Neural-network predictions for real and hypothetical materials (not calculations).

A (110)-oriented surface of CoAs₂O₆ in No. 60 was studied in ML-r²SCAN+U, where its surface energy γ equals 1.0 J/m2. Y₅AuTe₈ in No. 8 was studied in ML-r2SCAN meta-GGA, where its hole eff. mass equals 0.5 m_0. Within ML-HSE06 with spin–orbit coupling, the InAlP (In fraction 0.625)–AlAsSb (Sb fraction 0.375) heterointerface on Si(001) (remark: this method failed a lab check) is found to have a conduction-band edge of AlAs₀.₆₂₅Sb₀.₃₇₅ above that of In₀.₆₂₅Al₀.₃₇₅P of -0.2 eV. Cs₃B₆H₁₂S₄I in No. 186 was studied in ML-r2SCAN meta-GGA (remark: without LO-TO splitting), where its top zone-centre optical mode equals 2515 1/cm. Substitutional chlorine on the oxygen site in WLu₂O₆ in No. 19 (optimal growth conditions for forming the defect) was studied in ML-r²SCAN with HSE06 band edges (remark: further charges may be stable), where its energy of defect formation with the Fermi level at the gap centre equals 0.5 eV. Within ML-r²SCAN+U, iron(II) chromate in No. 160 (remark: without LO-TO splitting) is found to have a top zone-centre optical mode of 909 1/cm. Antisite magnesium on the bismuth sublattice in Bi₂Mg₂S₅ in No. 164 was studied in ML-HSE06 hybrid DFT (remark: further charges may be stable), where its acceptor ionization energy (-/0) equals 0.1 eV. Within ML-r²SCAN+rVV10 with HSE06 band edges, single-layer PdS₂/Pt₃Sn (111) (remark: this method failed a lab check) is found to have a Schottky barrier height for electrons of 0.7 eV. Within ML-r²SCAN+rVV10 with HSE06 band edges, the InBO₃ (10-11) [R-3c]/BN (0001) [P6₃/mmc] heterojunction is found to have a valence-band edge of InBO₃ above that of BN of -1.5 eV. Within ML-r2SCAN meta-GGA, a (11-21)-oriented surface of Zn₂Pt₃Ba in No. 191 is found to have a work function of 3.7 eV. Within ML-r2SCAN meta-GGA, Ag with Ba in solid solution (400 K) is found to have a free energy change per solute atom on segregation from the bulk to grain boundaries of -1.5 eV. A (100)-oriented surface of GaCaC₃ in No. 47 was studied in ML-r2SCAN meta-GGA, where its surface energy γ equals 0.8 J/m2.